- NaPb2AcSe4 (I4/mmm): ML-r²SCAN+rVV10 mean electron mass 0.18 electron masses
- orthorhombic strontium praseodymium copper selenide SrPrCuSe$_3$ (Pnma): ML-r2SCAN mean electron mass 0.6 electron masses
- orthorhombic MnPoO$_3$ (Ibca): ML-r²SCAN+U mean electron mass 0.9 electron masses
- triclinic barium magnesium gallium phosphide BaMg$_2$Ga$_2$P$_{10}$ (P1): ML-r2SCAN mean electron mass 0.6 electron masses
- C32H32N6O2 (P-1): ML-r²SCAN+rVV10 mean electron mass 7 electron masses
- C2S2Cl4 (P21/c): ML-r²SCAN+rVV10 mean electron mass 3 electron masses
- C10H24Br6Ga2P2 (P-1): ML-r²SCAN+rVV10 mean electron mass 1.2 electron masses
- orthorhombic KVO(SO$_4$)$_2$ (Pnma): ML-r2SCAN mean electron mass 5 electron masses
- orthorhombic BaGaO(BO$_3$) (Pccn): ML-r2SCAN mean electron mass 0.5 electron masses
- tetragonal Li$_2$GaBS$_4$ (I$\bar{4}$): ML-r²SCAN+rVV10 mean electron mass 0.6 electron masses
- monoclinic ordered CsNa$_{0.5}$Li$_{0.5}$TiO$_3$ (C2): ML-r2SCAN mean electron mass 5 electron masses
- monoclinic Tl$_2$Ag$_7$Hg$_3$AtCl$_{18}$ (C2/m): ML-r²SCAN+rVV10 mean electron mass 0.6 electron masses
- IrSF (P4/nmm): ML-r2SCAN mean electron mass 0.6 electron masses
- five-layer Aurivillius Sr$_2$Bi$_4$Ti$_5$O$_{18}$ (Aea2): ML-r²SCAN+rVV10 mean electron mass 1.0 electron masses
- monoclinic La$_2$O$_2$(SO$_4$) (C2/c): ML-r2SCAN mean electron mass 2.4 electron masses
- cubic sodium lanthanum bismuth sulfide Na$_3$LaBi$_2$S$_6$ (Ia$\bar{3}$d): ML-r2SCAN mean electron mass 0.6 electron masses
- orthorhombic KNd(CO$_3$)$_2$ (Pmn2$_1$): ML-r2SCAN mean electron mass 1.8 electron masses
- KCuBS3 (P21): ML-r2SCAN mean electron mass 4 electron masses
- CsRbBa6Br14 (Cc): ML-r²SCAN+rVV10 mean electron mass 0.5 electron masses
- monoclinic titanium tin fluoride TiSnF$_6$ (P2/c): ML-r²SCAN+rVV10 mean electron mass 10 electron masses
- Ba9Si7Se24O2 (R-3m): ML-r²SCAN+U mean electron mass 1.7 electron masses
- C10H12N2O11S2U (P-1): ML-r²SCAN+rVV10 mean electron mass 34 electron masses
- cubic SiSn$_2$CI$_8$Br$_8$ (P2$_1$3): ML-r²SCAN+rVV10 mean electron mass 2.1 electron masses
- monoclinic Ho$_3$Si$_3$O$_{10}$F (P2$_1$/c): ML-r2SCAN mean electron mass 0.5 electron masses
- tetragonal Ba$_{16}$Ag$_8$Sc$_7$AlO$_{32}$ (I4/mmm): ML-r2SCAN mean electron mass 0.9 electron masses
- monoclinic ordered MgGeAs$_{1.5}$Sb$_{0.5}$ (C2): ML-r²SCAN+rVV10 mean electron mass 0.12 electron masses
- RbSnH (P1): ML-r²SCAN+rVV10 mean electron mass 0.27 electron masses
- tetragonal ordered K$_{1.5}$Na$_{0.5}$ZnSnTe$_4$ (I$\bar{4}$): ML-r²SCAN+rVV10 mean electron mass 0.4 electron masses
- tetragonal Cs$_2$KZrOF$_5$ (I4mm): ML-r2SCAN mean electron mass 0.6 electron masses
- Cd2ZrO4 (Fddd): ML-r2SCAN mean electron mass 0.3 electron masses
- La₃MnInS₇ (P6₃): ML-r2SCAN mean electron mass 6 electron masses
- tetragonal thallium hafnium iodide Tl$_2$HfI$_6$ (I4/mmm): ML-r²SCAN+rVV10 mean electron mass 1.0 electron masses